Predictions of a model fitted to DFT (not simulated directly).

Task: estimate the ML-r2SCAN+rVV10 result for Ba4AgSe3 (space group Pm-3m, #221).
Answer: volume 36.3 Å³ per atom

Task: estimate the ML-r2SCAN+rVV10 shifted to the HSE06 gap result for C13H15Cl4NO4 (space group P2_1, #4).
Answer: Abbe number 34.8

Q: What does ML-DFT (r2SCAN) give for Au4Ge2In3 (space group P-1, #2)?
A: The highest plasma frequency is 6.12 eV.

Task: estimate the ML-r2SCAN+rVV10 shifted to the HSE06 gap result for C17H14FIO2S (space group P-1, #2).
Answer: refractive index at 589 nm (along c) 1.87